* amorphous lanthanum scandium oxynitride (Sc/(La+Sc) = 0.48, N/(N+O) = 0.2): ML-r²SCAN (remark: a learned potential made the glass) static dielectric constant 25.3
* orthorhombic K2S3(010)/SnSe(100) (Pnma) heterostructure: ML-r2SCAN+rVV10 with HSE06 band edges valence offset (film less substrate) -0.55 eV
* FeSc2Te4 [C2/m]: ML-HSE06 estimated band gap 0.89 eV
* BaTiO3/Sr0.5Pb0.5Sn0.75Ti0.25O3 heterojunction on a (001) Ba0.5Pb0.5Hf0.25Sn0.75O3 substrate: an ML model of a dielectric-dependent hybrid + spin-orbit coupling (remark: this method failed a lab check) electron barrier from the first layer into the second 1.15 eV
* tribasic magnesium phosphate-III: ML-HSE06 electronic permittivity 2.48
* Y2Ir3Ga9 [Cmcm]: ML-r²SCAN formation energy -0.74 eV/atom
* C14H10Br2O [P-1]: ML-r2SCAN+rVV10 shear modulus 5.0 GPa
* crystalline Pd3Ir deposited on HfSiO4, interfacial oxygen 4.5 nm⁻²: ML-r²SCAN (remark: a learned potential made the glass; this method failed a lab check) effective work function 6.12 eV
* Zr (zirconium) [Im-3m], dilute Bi dopant: ML-r²SCAN heat of solution from its element -1.10 eV
* Sc3AlAs4 [P-43m]: ML-HSE06 with spin-orbit coupling where it matters, averaged at 300 K, over all directions mean hole mass in HSE06 1.00 mₑ
* 2L-ThGeS: ML-r2SCAN+rVV10 (remark: this method failed a lab check) work of separation 0.385 J/m²
* 2L-Sb2SeS2: ML-r2SCAN+rVV10 (remark: this method failed a lab check) work of separation 0.287 J/m²